BiBaF₆ (R-3) by ML-HSE06 → electronic permittivity 2.57